Surrogate-model predictions

## CdBr2(0001) [4H polytype] covered by Na3Sb(10-10)
surrogate r2SCAN+rVV10 results
separation work: 0.3 J/m2

## Cmcm Zr3AlN(010) on Fm-3m Ni(111)
surrogate r2SCAN+rVV10 results
separation work: 4.4 J/m2

## Re(0001) in contact with zinc blende-type BN(110)
surrogate r2SCAN+rVV10 results
remark: this method failed its lab check
ideal work of separation (W_sep): 2.4 J/m2

## V3B2(100) covered by Mg(0001)
surrogate r2SCAN+rVV10 results
separation work: 3 J/m2

## ScVO4(101) covered by BaMoO3(110)
surrogate r2SCAN+rVV10 results
remark: this method failed a lab check: work of separation
separation work: 1.4 J/m2

## Ca2PI(0001) covered by Ag(100)
surrogate r2SCAN+rVV10 results
remark: this method failed a lab check: work of separation
separation work: 0.4 J/m2

## Rh(111) in contact with TaSi2(11−21)
surrogate r2SCAN+rVV10 results
remark: this method has passed no lab check, and failed one on pairs that react
ideal work of separation (W_sep): 5.3 J/m2

## Ta2C(10-10) covered by Ni2Si(100)
surrogate r2SCAN+rVV10 results
separation work: 5.2 J/m2

## RbCl(100) covered by Cr3Si(110)
surrogate r2SCAN+rVV10 results
remark: this method failed a lab check: work of separation
separation work: 0.6 J/m2

## Ho2O2Se(01-11) covered by Cs2PtC2(10-10)
surrogate r2SCAN+rVV10 results
separation work: 0.3 J/m2

## Ta3Al2C(110) covered by TmAu(110)
surrogate r2SCAN+rVV10 results
separation work: 3.1 J/m2

## Im-3m Mo(110) on R-3m KTbS2(10-14)
surrogate r2SCAN+rVV10 results
remark: this method failed a lab check: work of separation
separation work: 1.7 J/m2

## La2BiO2(103) covered by Fe3Al2Si4(001)
surrogate r2SCAN+rVV10 results
separation work: 1.6 J/m2

## SrS(100) covered by Co2MnAl(110)
surrogate r2SCAN+rVV10 results
remark: this method failed a lab check: work of separation
separation work: 0.9 J/m2

## La2O2S(01-11) covered by BiI3(01-12)
surrogate r2SCAN+rVV10 results
separation work: 0.5 J/m2

## SrHfO3(101) covered by rhombohedral CuAlO2(01-12)
surrogate r2SCAN+rVV10 results
separation work: 1.8 J/m2

## Mg(0001) in contact with LaOBr(001)
surrogate r2SCAN+rVV10 results
remark: this method failed a lab check: a work of adhesion's change between two substrates
ideal work of separation (W_sep): 0.2 J/m2

## PdCu3(110) covered by V2C(110)
surrogate r2SCAN+rVV10 results
separation work: 4.7 J/m2

## I-42m Cu2CdSiTe4(110) on F-43m GaSb(110)
surrogate r2SCAN+rVV10 results
separation work: 0.7 J/m2

## VFeSb(110) covered by BaTe2(112)
surrogate r2SCAN+rVV10 results
separation work: 2 J/m2

## Zr(0001) in contact with B-terminated MoB2(0001)
surrogate r2SCAN+rVV10 results
remark: this method has passed no lab check, and failed one on pairs that react
ideal work of separation (W_sep): 5.8 J/m2

## Pm-3n V3Sn(100) on Pm-3n V3Ge(100)
surrogate r2SCAN+rVV10 results
separation work: 4.8 J/m2

## Pm-3m YPd3(111) on Pm-3m BaSnO3(100)
surrogate r2SCAN+rVV10 results
remark: this method failed a lab check: work of separation
separation work: 2.1 J/m2

## CoGa(110) covered by Al(100)
surrogate r2SCAN+rVV10 results
separation work: 3.1 J/m2